Estimated by a model fitted to DFT

Calculations on the Cu_Ga-Fe_Ga pair in zinc-blende GaAs with estimated HSE06 yield a pair binding energy at total charge -1 of 0.17 eV.
Calculations on the C_O–V_O complex in charge state -2 in GeO2 (α-quartz) with ML-predicted r2SCAN yield a migration barrier of 3.4 eV.
With surrogate HSE06, we obtain for the As_N-Re_Al pair in wurtzite AlN a binding energy (positive if they attract) (As_N(0) + Re_Al(+1) → As_N–Re_Al(+1)) of 0.84 eV.
With surrogate r2SCAN, we obtain for interstitially diffusing Sb in the +5 charge state in Sc2O3 (Ia-3) (bixbyite) a rate-limiting migration barrier of 2.56 eV.
With ML-estimated HSE06, we obtain for Sn occupying one Al site as a nearest neighbour of a single Sn atom replacing Al in α-Al2O3 (R-3c) a binding energy (positive if they attract) (Sn_Al(+1) + Sn_Al(+1) → Sn_Al–Sn_Al(+2)) of -0.47 eV.
With ML-HSE06, we obtain for a Be atom at an interstitial site beside a F atom occupying an O site in β-Ga2O3 an energy released by the reaction F_O(+1) + Be_i(0) → F_O–Be_i(+1) of 0.26 eV.
Calculations on S on C moving with a neighbouring V_C [-1] in SiC (4H) with ML-HSE06 yield a migration energy of 3.38 eV.
With ML-estimated HSE06, we obtain for Si occupying one Ga site and the C_i defect side by side in wurtzite GaN (P63mc) (remark: shallow levels aren't counted) a +3/+2 transition level relative to the CBM (downward) of 2.64 eV.
Calculations on one Co atom in an interstitial position directly beside the Y-on-Ca substitution in fluorite CaF2 with surrogate HSE06 (remark: shallow levels aren't counted) yield a +2/+1 level relative to the VBM of 6.43 eV.
With estimated HSE06, we obtain for Ca substituting for Ga adjacent to Ga substituting for Sb in zinc-blende GaSb a binding energy (attraction positive) for Ca_Ga(-1) + Ga_Sb(-2) → Ca_Ga–Ga_Sb(-3) of -0.55 eV.
With surrogate HSE06, we obtain for Na in place of one Zn atom paired with Y on the Ga site in crystalline InGaZnO4, with Ga and Zn ordered in rows a Fermi-level-dependent binding energy at the conduction band's bottom of 0.04 eV.
Calculations on O on C's site next to interstitial F in C (Fd-3m) with ML-HSE06 yield a binding energy with pair and constituents neutral of 5.83 eV.